Compound  Space group  Functional  Highest longitudinal phonon frequency at gamma [cm-1]
FeUO4  Imma  ML-r²SCAN+U  749
Sb2Er2B2TeO10  P21/c  ML-r²SCAN  1358
orthorhombic La3YCu4S8  No. 21  ML-r²SCAN+rVV10  343
monoclinic Rb2VSe5  No. 5  ML-r²SCAN+rVV10  388
trigonal KY2AsTe2  No. 164  ML-r²SCAN+rVV10  220
monoclinic Au2SeOI2  No. 4  ML-r²SCAN+rVV10  623
Y2GeO5  R-3  ML-r²SCAN  804
LuAg3O6  P3121  ML-r²SCAN  662